Learned estimates of DFT results for possibly hypothetical materials.

[ML-r²SCAN] cubic V6PtSb (#200): visible light transmittance of a 10 nm film = 13.7 %
[ML-r2SCAN+rVV10] orthorhombic Cd3ZrBi (#63): visible light transmittance of a 10 nm film = 18.7 %